ML estimates for known or invented materials.

tetragonal ditantalum boride (I4/mcm, no. 140), (101) facet; ML-r2SCAN meta-GGA; surface energy σ 3.34 J/m^2
glassy As₁₂Se₇₆Si₁₂; ML-r²SCAN+D3 (remark: a learned potential made the glass); per-atom formation energy -0.12 eV atom⁻¹